Surrogate-model predictions

surrogate HSE06 gives F on O's site next to Nb on Hf's site in monoclinic HfO2 a neutral complex dissociation energy of 1.45 eV.